Output of a DFT surrogate for materials that may not exist.

Calculations on amorphous Sc70Si18Sr12 oxide with ML-r²SCAN+rVV10 (remark: a learned potential made the glass) yield a volumetric mass density of 3.66 g/cm^3.
Calculations on Ga3GdPt [I4mm, tetragonal] with ML-DFT (PBEsol) yield a ρ(300 K) of 22.5 μΩ-cm.
With ML-r²SCAN+rVV10, we obtain for Al3Ca8Mg3Rh4 [P2/m, monoclinic] a shear modulus G of 20.5 GPa.
Calculations on the (103) surface of ZrPH [P4/nmm] with ML-r2SCAN meta-GGA yield a γ_surf of 1.26 J/m2.
Calculations on Pnma PrScO3(001) on R-3c Al2O3(01-12), fit 2 with ML-r²SCAN+rVV10 with HSE06 band edges (remark: 4f levels left out) yield a valence band offset (PrScO3 relative to Al2O3) of 0.36 eV.
With ML-HSE06 hybrid DFT, we obtain for AlMnRhRu [F-43m, cubic] an estimated electronic band gap of 0.00 eV.
Calculations on Mg2O8Sn3 [R-3m, rhombohedral] with ML-r2SCAN meta-GGA yield a K0 of 118 GPa.
Calculations on an AgBaSi(110) slab [Immm, orthorhombic] with ML-RPBE yield a γ_surf of 0.43 J/m2.